Crystal, Theory, Remark, Electron barrier height [eV]
Fm-3m Au(110) on P-3m1 SrZn2P2(0001), ML-r2SCAN+rVV10 with HSE06 band edges, this method failed a lab check, 0.82